Estimates for ideal, clean interfaces

## Fd-3m ZrMo2(100) on C2/m CuAl(001)
ML-predicted r2SCAN+rVV10 results
work of separation: 3.75 J/m²

## Tl(0001) on Al-ended Ti2AlN(0001) (211 MAX structure)
ML-predicted r2SCAN+rVV10 results
remark: this method has passed no lab check, and failed one on pairs that react
work of separation: 1.19 J/m²

## R32 Ni3S2(10-11) on Fm-3m VH2(110)
ML-predicted r2SCAN+rVV10 results
work of separation: 2.18 J/m²

## Pm-3m ThTe(110) on Pm-3m HoHg(110)
ML-predicted r2SCAN+rVV10 results
work of separation: 2.04 J/m²

## P6_3/mcm Zr5Si3 (0001)/Fm-3m SrF2 (111) stack
ML-predicted r2SCAN+rVV10 results
remark: this method failed a lab check: work of separation
work of separation: 0.91 J/m²

## Fm-3m Ir2P (111)/Pm-3m YB6 (111) stack
ML-predicted r2SCAN+rVV10 results
work of separation: 2.76 J/m²

## R-3m Al4C3 (0001)/Pm-3m PbTiO3 (100) stack
ML-predicted r2SCAN+rVV10 results
work of separation: 1.62 J/m²

## TiAl (101) bonded to IrO2 (110) (rutile type)
ML-predicted r2SCAN+rVV10 results
remark: this method has passed no lab check, and failed one on pairs that react
work of separation: 4.64 J/m²

## Cc Cu2GeS3 (010)/Immm Na2PtO2 (010) stack
ML-predicted r2SCAN+rVV10 results
work of separation: 0.78 J/m²

## Pm-3m TiRe(111) on Pm-3m YMg(110)
ML-predicted r2SCAN+rVV10 results
work of separation: 3.43 J/m²

## Fm-3m ZrC(100) on C2/c LaNbO4(010)
ML-predicted r2SCAN+rVV10 results
remark: this method failed a lab check: work of separation
work of separation: 0.76 J/m²

## P-3m1 TiSe2 (0001)/Pnma TlAgTe (100) stack
ML-predicted r2SCAN+rVV10 results
remark: this method failed a lab check: work of separation
work of separation: 0.37 J/m²

## P21/c BaO2H2(001) on F-43m ZnS(111)B
ML-predicted r2SCAN+rVV10 results
work of separation: 1.04 J/m²

## I-42m NiSi3P4 (100)/Fm-3m LaN (100) stack
ML-predicted r2SCAN+rVV10 results
work of separation: 1.6 J/m²

## P6_3/mcm Zr5Si3 (10-10)/F-43m InSb (110) stack
ML-predicted r2SCAN+rVV10 results
remark: this method failed a lab check: work of separation
work of separation: 2.03 J/m²

## I-4 Zr3Te (100)/Fm-3m LiH (100) stack
ML-predicted r2SCAN+rVV10 results
remark: this method failed a lab check: work of separation
work of separation: 0.82 J/m²

## P-3m1 Ge2As2Te5 (0001)/R-3 MgPSe3 (0001) stack
ML-predicted r2SCAN+rVV10 results
work of separation: 0.22 J/m²

## Os (0001) bonded to Ca-terminated CaZrO3 (010) (orthorhombic perovskite type)
ML-predicted r2SCAN+rVV10 results
remark: this method failed a lab check: a work of adhesion's change between two substrates
work of separation: 1.27 J/m²

## P3_112 V6C5 (0001)/P6_3/mmc Re (0001) stack
ML-predicted r2SCAN+rVV10 results
work of separation: 5.89 J/m²

## Pm-3m LaCd(100) on P41212 SiO2(100)
ML-predicted r2SCAN+rVV10 results
remark: this method failed a lab check: work of separation
work of separation: 3.12 J/m²

## Pm-3m ThRh3 (100)/Pm-3m FeCo (110) stack
ML-predicted r2SCAN+rVV10 results
work of separation: 4.36 J/m²

## P4/mmm FePt (001)/Fd-3m YIr2 (111) stack
ML-predicted r2SCAN+rVV10 results
work of separation: 3.85 J/m²

## Pnnm Pd2B (010)/P-3m1 Co2AlSi2 (0001) stack
ML-predicted r2SCAN+rVV10 results
work of separation: 2.57 J/m²

## P6_3/mmc MnSb (10-11)/P4/mmm K2PtCl4 (100) stack
ML-predicted r2SCAN+rVV10 results
remark: this method failed a lab check: work of separation
work of separation: 0.38 J/m²

## Cmcm TiSi2 (001)/I4/m Nb4N5 (001) stack
ML-predicted r2SCAN+rVV10 results
work of separation: 1.92 J/m²

## P63/mmc Re(10-11) on Pm-3m ScAl3(111)
ML-predicted r2SCAN+rVV10 results
work of separation: 4.63 J/m²

## Pnnm InS (101)/R-3m Th3N4 (01-15) stack
ML-predicted r2SCAN+rVV10 results
work of separation: 0.86 J/m²

## Fdd2 Au2O3 (110)/Pnma LaGaO3 (110) stack
ML-predicted r2SCAN+rVV10 results
work of separation: 1.93 J/m²

## Pnma Co2Si (101)/Ibam V6Si5 (011) stack
ML-predicted r2SCAN+rVV10 results
work of separation: 4.48 J/m²

## Sb(0001) on La-ended La2SiO5(010) (X1 oxyorthosilicate structure)
ML-predicted r2SCAN+rVV10 results
remark: this method failed a lab check: a work of adhesion's change between two substrates
work of separation: 0.41 J/m²

## Fm-3m HfC (100)/Pm-3m SrMg (111) stack
ML-predicted r2SCAN+rVV10 results
work of separation: 1.61 J/m²

## P-3m1 Tm2O2S(01-11) on R-3c GaF3(01-12)
ML-predicted r2SCAN+rVV10 results
work of separation: 0.92 J/m²